Properties predicted by machine learning for known or invented materials (not first-principles results):

Calculations on amorphous SiO2/HfO2 with a mixed-oxide dipole layer (75% Be, 25% Ta) with ML-r²SCAN (remark: a learned potential made the glass; this method failed a lab check; the HfO2 is largely crystalline) yield a V_t shift of 0.103 V.

With ML-r²SCAN, we obtain for amorphous SiO2/HfO2 with a mixed-oxide dipole layer (75% Na, 25% Pr) (remark: a learned potential made the glass; this method failed a lab check; the HfO2 is largely crystalline) a V_t shift of -1.386 V.

With ML-r²SCAN, we obtain for amorphous SiO2/HfO2 with a mixed-oxide dipole layer (50% Sr, 50% Th) (remark: a learned potential made the glass; this method failed a lab check; the HfO2 is largely crystalline) a V_t shift of -0.797 V.

Calculations on amorphous SiO2/HfO2 with an oxide layer of 50% Rb and 50% In with ML-r²SCAN (remark: a learned potential made the glass; this method failed a lab check; the HfO2 is largely crystalline) yield a V_t shift of -1.226 V.

Calculations on amorphous SiO2/HfO2 with a mixed-oxide dipole layer (75% In, 25% Ca) with ML-r²SCAN (remark: a learned potential made the glass; this method failed a lab check; the HfO2 is largely crystalline) yield a V_t shift of -0.399 V.

With ML-r²SCAN, we obtain for amorphous SiO2/HfO2 with a mixed-oxide dipole layer (75% Y, 25% Pt) (remark: a learned potential made the glass; this method failed a lab check; the HfO2 is largely crystalline) a V_t shift of -0.495 V.

Calculations on amorphous SiO2/HfO2 with a mixed-oxide dipole layer (50% La, 50% Ra) with ML-r²SCAN (remark: a learned potential made the glass; this method failed a lab check; the HfO2 is largely crystalline) yield a V_t shift of -0.917 V.

With ML-r²SCAN, we obtain for amorphous SiO2/HfO2 with an oxide layer of 50% Be and 50% Pm (remark: a learned potential made the glass; this method failed a lab check; the HfO2 is largely crystalline) a V_t shift of -0.291 V.

Calculations on amorphous SiO2/HfO2 with an oxide layer of 75% Nd and 25% Ge with ML-r²SCAN (remark: a learned potential made the glass; this method failed a lab check; the HfO2 is largely crystalline) yield a V_t shift of -0.460 V.

Calculations on a-SiO2/(B,Mg)O_x/a-HfO2 (interlayer with B:Mg = 50:50 and 10.9×10¹⁴ cations cm⁻²) with ML-r²SCAN (remark: a learned potential made the glass; this method failed a lab check; the HfO2 is largely crystalline) yield a V_t shift of -0.281 V.

Calculations on amorphous SiO2/HfO2 with a mixed-oxide dipole layer (75% Ti, 25% Nd) with ML-r²SCAN (remark: a learned potential made the glass; this method failed a lab check; the HfO2 is largely crystalline) yield a V_t shift of -0.186 V.

With ML-r²SCAN, we obtain for the amorphous SiO2/HfO2 interface with 3.6×10¹⁴ phosphorus atoms per cm² added as an oxide layer (remark: a learned potential made the glass; this method failed a lab check; the HfO2 is largely crystalline) a V_t shift of -0.478 V.

With ML-r²SCAN, we obtain for amorphous SiO2/HfO2 with a mixed-oxide dipole layer (75% Nb, 25% Nd) (remark: a learned potential made the glass; this method failed a lab check; the HfO2 is largely crystalline) a V_t shift of -0.239 V.

With ML-r²SCAN, we obtain for amorphous SiO2/HfO2 with an oxide layer of 50% Gd and 50% Rb, at 3.6×10¹⁴ cations/cm² (remark: a learned potential made the glass; this method failed a lab check; the HfO2 is largely crystalline) a V_t shift of -1.228 V.

With ML-r²SCAN, we obtain for amorphous SiO2/HfO2 with a mixed-oxide dipole layer (50% Po, 50% Y) (remark: a learned potential made the glass; this method failed a lab check; the HfO2 is largely crystalline) a V_t shift of -0.736 V.

Calculations on amorphous SiO2/HfO2 with a mixed-oxide dipole layer (75% Tm, 25% Sc) with ML-r²SCAN (remark: a learned potential made the glass; this method failed a lab check; the HfO2 is largely crystalline) yield a V_t shift of -0.226 V.

Calculations on amorphous SiO2/HfO2 with a mixed-oxide dipole layer (75% Zr, 25% Te) with ML-r²SCAN (remark: a learned potential made the glass; this method failed a lab check; the HfO2 is largely crystalline) yield a V_t shift of -0.308 V.

With ML-r²SCAN, we obtain for amorphous SiO2/HfO2 with a mixed-oxide dipole layer (75% Po, 25% Mg) (remark: a learned potential made the glass; this method failed a lab check; the HfO2 is largely crystalline) a V_t shift of -0.782 V.

With ML-r²SCAN, we obtain for amorphous SiO2/HfO2 with an oxide layer of 75% Eu and 25% Dy (remark: a learned potential made the glass; this method failed a lab check; the HfO2 is largely crystalline) a V_t shift of -0.407 V.

With ML-r²SCAN, we obtain for amorphous SiO2/HfO2 with a mixed-oxide dipole layer (75% Sn, 25% Ta) (remark: a learned potential made the glass; this method failed a lab check; the HfO2 is largely crystalline) a V_t shift of -0.092 V.

Calculations on amorphous SiO2/HfO2 with a mixed-oxide dipole layer (50% Ga, 50% Yb) with ML-r²SCAN (remark: a learned potential made the glass; this method failed a lab check; the HfO2 is largely crystalline) yield a V_t shift of -0.069 V.

With ML-r²SCAN, we obtain for amorphous SiO2/HfO2 with a mixed-oxide dipole layer (75% Mo, 25% U) (remark: a learned potential made the glass; this method failed a lab check; the HfO2 is largely crystalline) a V_t shift of -0.240 V.

Calculations on amorphous SiO2/HfO2 with a mixed-oxide dipole layer (75% Ag, 25% Sr) with ML-r²SCAN (remark: a learned potential made the glass; this method failed a lab check; the HfO2 is largely crystalline) yield a V_t shift of -1.058 V.

Calculations on amorphous SiO2/HfO2 with a mixed-oxide dipole layer (75% N, 25% Hg) with ML-r²SCAN (remark: a learned potential made the glass; this method failed a lab check; the HfO2 is largely crystalline) yield a V_t shift of -0.961 V.

With ML-r²SCAN, we obtain for amorphous SiO2/HfO2 with a mixed-oxide dipole layer (75% Ga, 25% Ti) (remark: a learned potential made the glass; this method failed a lab check; the HfO2 is largely crystalline) a V_t shift of 0.108 V.

With ML-r²SCAN, we obtain for the amorphous SiO2/HfO2 interface with 10.9×10¹⁴ silver atoms per cm² added as an oxide layer (remark: a learned potential made the glass; this method failed a lab check; the HfO2 is largely crystalline) a V_t shift of -0.945 V.

With ML-r²SCAN, we obtain for amorphous SiO2/HfO2 with a mixed-oxide dipole layer (75% W, 25% Nd) (remark: a learned potential made the glass; this method failed a lab check; the HfO2 is largely crystalline) a V_t shift of -0.290 V.

With ML-r²SCAN, we obtain for the amorphous SiO2/HfO2 interface with 3.6×10¹⁴ gallium atoms per cm² added as an oxide layer (remark: a learned potential made the glass; this method failed a lab check; the HfO2 is largely crystalline) a V_t shift of 0.134 V.

With ML-r²SCAN, we obtain for amorphous SiO2/HfO2 with a mixed-oxide dipole layer (75% Rb, 25% Ba) (remark: a learned potential made the glass; this method failed a lab check; the HfO2 is largely crystalline) a V_t shift of -2.050 V.

Calculations on amorphous SiO2/HfO2 with a mixed-oxide dipole layer (50% Bi, 50% Ga) with ML-r²SCAN (remark: a learned potential made the glass; this method failed a lab check; the HfO2 is largely crystalline) yield a V_t shift of -0.378 V.

Calculations on amorphous SiO2/HfO2 with an oxide layer of 75% Yb and 25% Eu with ML-r²SCAN (remark: a learned potential made the glass; this method failed a lab check; the HfO2 is largely crystalline) yield a V_t shift of -0.302 V.

With ML-r²SCAN, we obtain for amorphous SiO2/HfO2 with a mixed-oxide dipole layer (75% W, 25% Eu) (remark: a learned potential made the glass; this method failed a lab check; the HfO2 is largely crystalline) a V_t shift of -0.247 V.